Fm-3m ThN(100) on P63/mmc WS2(0001) by ML-r²SCAN+rVV10 with HSE06 band edges (remark: this method failed a lab check) => electron barrier 0.47 eV
Hf$_3$FeO$_7$ [P2$_1$/m, monoclinic] by ML-r²SCAN+U => formation energy -3.40 eV per atom
Au(111) bonded to Ta$_2$O$_5$(100) by ML-r²SCAN+rVV10 with HSE06 band edges => electron barrier 0.85 eV
largely disordered Cd$_3$Al gate electrode on amorphous ZrO$_2$, with 4.5 O/nm² at the interface by ML-r2SCAN (remark: a learned potential made the glass) => unrelaxed work of separation 3.55 J/m²
AuRhS$_2$ [R-3m, rhombohedral] by ML-r2SCAN => predicted band gap 0.93 eV
NbRu$_{23}$ [Imm2, orthorhombic] by ML-r2SCAN => bulk modulus 332 GPa
β-Al0.75In0.25GaO3/β-AlGaO3 on β-Al0.5In0.25Ga1.25O3(001) by an ML model of a dielectric-dependent hybrid + spin-orbit coupling (remark: this method failed a lab check) => electron barrier from the first layer into the second 0.43 eV
ordered CaSn$_{1.5}$Ge$_{0.5}$P$_2$ [C2/m, monoclinic] by ML-r2SCAN => predicted band gap 0.00 eV
LaCoGe [P4/nmm, tetragonal], neutral La vacancy, μ_La at the La-rich limit by ML-r2SCAN => formation energy 3.13 eV
Zr$_2$CoIrAs$_2$ [Pm, monoclinic] by ML-r2SCAN => shear modulus 82 GPa
Gd3Si5 on InGaP2(110) by ML-r²SCAN with HSE06 band edges (remark: this method failed a lab check; 4f levels left out) => electron barrier 0.71 eV
fcc Cu(110) on an orthorhombic BaSiO$_3$(001) substrate by ML-r²SCAN+rVV10 (remark: this method failed a lab check) => work of separation 0.87 J/m²